crystal; space group; theory; remark; result
La3Sc4In13Cu2(11-1) surface; C2, no. 5; ML-RPBE; -; adsorption energy of N by RPBE -1.14 eV
Cs3Sr2PuO6; C2/m, no. 12; ML-HSE06; -; estimated band gap 3.05 eV
EuP6N12H4; Fmm2, no. 42; ML-r²SCAN; -; mean lattice thermal conductivity with one isotope of each element at 300 K by the Boltzmann equation in r2SCAN 6.5 W/(m K)
Fm-3m CoSi2(111) contact on Pnnm CaCl2(010); -; ML-r2SCAN+rVV10 with HSE06 band edges; this method failed a lab check; electron barrier 3.46 eV
Cu3BaB8O16; P2, no. 3; ML-r²SCAN; -; electronic permittivity 3.38
CsAl2TlSi8Te20; I4_1md, no. 109; ML-r²SCAN; -; shear modulus 6.9 GPa
Se5Li6AgClN2O4; P-1; ML-r2SCAN+rVV10; -; mean electron mass 1.26 electron masses
Mn7C(010) surface; Cmmm, no. 65; an ML model of the study of adsorption in HSE06+D4 (starting from r2SCAN's structures); -; adsorption energy of H by HSE06+D4 -0.69 eV